Estimated by a model fitted to DFT

Within ML-predicted r2SCAN+rVV10, the ε-GaSe(0001)/cubic Li₂Te(110) interface is found to have a W_sep of 0.21 J/m².

Within ML-predicted r2SCAN+rVV10, the MgCu2-type YPt₂(110)/cubic CuBr(110) interface (remark: this method failed a lab check: work of separation) is found to have a W_sep of 1.43 J/m².

the trigonal SiTe₂(0001)/tetragonal Ti₄O₅(101) interface was studied in ML-predicted r2SCAN+rVV10, where its W_sep equals 2.76 J/m².

Within ML-predicted r2SCAN+rVV10, the cubic PdCu₃(100)/orthorhombic TiSi(110) interface is found to have a W_sep of 3.31 J/m².

the CsCl-type ErMg(110)/orthorhombic CuTe(001) interface was studied in ML-predicted r2SCAN+rVV10, where its W_sep equals 1.79 J/m².

the trigonal SrMg₂Sb₂(0001)/trigonal AlPO₄(0001) interface was studied in ML-predicted r2SCAN+rVV10, where its W_sep equals 1.62 J/m².

Within ML-predicted r2SCAN+rVV10, Cmcm YGe(111) on P4/nmm Ta2Se(001) is found to have a W_sep of 0.73 J/m².

the cubic YB₆(111)/rhombohedral NaBiO₃(0001) interface was studied in ML-predicted r2SCAN+rVV10 (remark: this method failed a lab check: work of separation), where its W_sep equals 2.99 J/m².

I4/mmm TiAl3(001) on I41/amd Mo2N(001) was studied in ML-predicted r2SCAN+rVV10, where its W_sep equals 3.68 J/m².

Within ML-predicted r2SCAN+rVV10, the Sr(001)/ZnWO₄(010) interface (remark: this method failed a lab check: a work of adhesion's change between two substrates) is found to have a W_sep of 1.36 J/m².

Within ML-predicted r2SCAN+rVV10, the trigonal Ge₂Sb₂Te₅(0001)/cubic ZrO₂(111) interface is found to have a W_sep of 0.32 J/m².

the A15 Nb₃Au(110)/face-centered cubic Pt(100) interface was studied in ML-predicted r2SCAN+rVV10, where its W_sep equals 6.03 J/m².

the CsCl-type TbMg(100)/tetragonal ZnSiAs₂(110) interface was studied in ML-predicted r2SCAN+rVV10 (remark: this method failed a lab check: work of separation), where its W_sep equals 2.46 J/m².

I4/mcm V5Si3(110) on P-4m2 AlGaAs2(100) [zincblende (110)] was studied in ML-predicted r2SCAN+rVV10 (remark: this method failed a lab check: work of separation), where its W_sep equals 2.62 J/m².

Within ML-predicted r2SCAN+rVV10, the cubic V₃Si(110)/tetragonal NbTe₄(100) interface is found to have a W_sep of 2.89 J/m².

the hexagonal HfB₂(101̄1)/trigonal MgO₂H₂(0001) interface was studied in ML-predicted r2SCAN+rVV10 (remark: this method failed a lab check: work of separation), where its W_sep equals 0.67 J/m².

Within ML-predicted r2SCAN+rVV10, Fm-3m CeO2(111) on P-3m1 MgBr2(0001) is found to have a W_sep of 0.32 J/m².

Within ML-predicted r2SCAN+rVV10, Fm-3m PbF2(110) on Ia-3d Y3Al5O12(110) is found to have a W_sep of 1.77 J/m².

Within ML-predicted r2SCAN+rVV10, the monoclinic Hf₂Te(001)/hexagonal LiO(112̄0) interface (remark: this method failed a lab check: work of separation) is found to have a W_sep of 2.13 J/m².

the tetragonal K₂PdCl₄(111)/rhombohedral TlBiS₂(101̄1) interface was studied in ML-predicted r2SCAN+rVV10, where its W_sep equals 0.44 J/m².

Within ML-predicted r2SCAN+rVV10, the simple cubic Po(100)/tetragonal BAsO₄(100) interface (remark: this method failed a lab check: work of separation) is found to have a W_sep of 0.36 J/m².

Within ML-predicted r2SCAN+rVV10, the orthorhombic Si₂N₂O(110)/columbite-type MgNb₂O₆(110) interface is found to have a W_sep of 1.73 J/m².

Within ML-predicted r2SCAN+rVV10, Cmcm ZrGe2(001) on Fm-3m ScS(100) is found to have a W_sep of 1.46 J/m².

the rhombohedral perovskite LaCuO₃(011̄2)/trigonal BaSb₂O₆(101̄2) interface was studied in ML-predicted r2SCAN+rVV10 (remark: this method failed a lab check: work of separation), where its W_sep equals 1.48 J/m².

Within ML-predicted r2SCAN+rVV10, the hexagonal BaAg₅(112̄1)/rhombohedral NiS(101̄1) interface is found to have a W_sep of 1.51 J/m².

the monoclinic Nb₂Se(001)/monoclinic Zn₃Mo₂O₉(101) interface was studied in ML-predicted r2SCAN+rVV10 (remark: this method failed a lab check: work of separation), where its W_sep equals 0.7 J/m².

the face-centered cubic Pb(100)/α-Co₂Si(101) interface was studied in ML-predicted r2SCAN+rVV10, where its W_sep equals 2.33 J/m².

Pnma SrZrO3(001) on Fd-3m Ge(110) was studied in ML-predicted r2SCAN+rVV10, where its W_sep equals 1.31 J/m².

Within ML-predicted r2SCAN+rVV10, the Be(0001)/LaGaO₃(010) interface (remark: this method failed a lab check: a work of adhesion's change between two substrates) is found to have a W_sep of 2.14 J/m².

the cubic ScAs(100)/trigonal Pr₂O₃(0001) interface was studied in ML-predicted r2SCAN+rVV10 (remark: this method failed a lab check: work of separation), where its W_sep equals 1.14 J/m².

Within ML-predicted r2SCAN+rVV10, P21/c LaTaO4(100) on P-4m2 AlGaAs2(100) [zincblende (110)] is found to have a W_sep of 1.28 J/m².

Within ML-predicted r2SCAN+rVV10, the cubic ThN(100)/orthorhombic PtSi(011) interface is found to have a W_sep of 2.67 J/m².